Calculated results with some random noise added

cadmium telluride [F-43m], Va_Cd-mediated In_Cd diffusion, zinc-blende, singly negative / approximate r²SCAN / migration barrier (in all three dimensions): 1.17 eV
NiSi [Pnma], P migration by the vacancy mechanism, orthorhombic, on Si's site, paired with a vacancy of Si / approximate r²SCAN / migration barrier (at least along [0 1 0]): 1.11 eV